Machine-learning estimates for possibly hypothetical materials:

ML-r2SCAN+rVV10 predicts that H6C2IBrO3 (P4_2nm) has a mean electron effective mass of 2.26 m_e.